Machine-learning estimates, not calculations

Pt₃Ge₂(001) on Cs₂PbCl₆(111); ML-estimated r²SCAN+rVV10 (remark: this method failed a lab check: work of separation); work of separation 0.69 J/m²
hexagonal NbN(10-12) on NdMg₂(100); ML-estimated r²SCAN+rVV10; work of separation 3.45 J/m²
TiW(111) [bcc (111)] on TlI(010); ML-estimated r²SCAN+rVV10 (remark: this method failed a lab check: work of separation); work of separation 1.23 J/m²
CuAu₃(100) on WSi₂(001); ML-estimated r²SCAN+rVV10; work of separation 3.03 J/m²
Os(0001)/A-type sesquioxide-structured La₂O₃(0001) stack; ML-estimated r²SCAN+rVV10 (remark: this method failed a lab check: a work of adhesion's change between two substrates); work of separation 1.19 J/m²
MgAu(100) on Sr₂Ru₃O₁₀(100); ML-estimated r²SCAN+rVV10; work of separation 3.3 J/m²
cubic ZnS(111)B on YCuS₂(001); ML-estimated r²SCAN+rVV10; work of separation 0.58 J/m²
TiGa₃(001) on Ni₂Si(001); ML-estimated r²SCAN+rVV10; work of separation 3.45 J/m²
TaB(010) on AlF₃(01-12); ML-estimated r²SCAN+rVV10 (remark: this method failed a lab check: work of separation); work of separation 1.17 J/m²
SrGa₄(101) on YZn(110); ML-estimated r²SCAN+rVV10; work of separation 2.38 J/m²
K(100) on Bi₂TeO₅(100); ML-estimated r²SCAN+rVV10 (remark: this method failed a lab check: work of separation); work of separation 0.57 J/m²
NiB(010) on Ba₂ZrO₄(001); ML-estimated r²SCAN+rVV10 (remark: this method failed a lab check: work of separation); work of separation 0.88 J/m²
Mo₃B₂(201) on PaIr₃(100); ML-estimated r²SCAN+rVV10; work of separation 4.87 J/m²
ScRh₃(110) on tetragonal BaTiO₃(110); ML-estimated r²SCAN+rVV10 (remark: this method failed a lab check: work of separation); work of separation 1.87 J/m²
Pb₃O₄(100) on K₂PtCl₆(110); ML-estimated r²SCAN+rVV10; work of separation 0.34 J/m²
SrRuO₃(010) on KMgH₃(100); ML-estimated r²SCAN+rVV10 (remark: this method failed a lab check: work of separation); work of separation 1.56 J/m²
P2/c GdTaO4(010) on R-3m RbTmS2(0001); ML-estimated r²SCAN+rVV10; work of separation 0.29 J/m²
Rh(100) on FeAs₂(001); ML-estimated r²SCAN+rVV10 (remark: this method failed a lab check: work of separation); work of separation 3.87 J/m²
R-3m Ti8C5(01-12) on P63/mmc Sm(0001); ML-estimated r²SCAN+rVV10; work of separation 2.57 J/m²
Nb₃Sn(100) on ScTaO₄(110); ML-estimated r²SCAN+rVV10 (remark: this method failed a lab check: work of separation); work of separation 1.53 J/m²
MgAl₂O₄(100) on NaErS₂(10-14); ML-estimated r²SCAN+rVV10; work of separation 1.41 J/m²
Re(0001)/fluorite-structured CeO₂(110) stack; ML-estimated r²SCAN+rVV10 (remark: this method failed a lab check: a work of adhesion's change between two substrates); work of separation 1.82 J/m²
P6/mmm CoSn(20-21) on Pm-3m Cu3Au(110); ML-estimated r²SCAN+rVV10; work of separation 2.36 J/m²
KN₃(112) on NdSF(001); ML-estimated r²SCAN+rVV10; work of separation 0.41 J/m²